Estimated by a model fitted to DFT

1. wurtzite AlN (P63mc), S_N substitution paired with Sn in place of one Al atom: ML-HSE06 binding energy (Fermi level at mid-gap) -0.8 eV